At the ML-r2SCAN+rVV10 level, glassy FeB (atomic ratio Fe:B = 91:9, ρ = 3.090 g/cm³) (remark: a learned potential made the glass) shows a Young's modulus of elasticity of 286 GPa.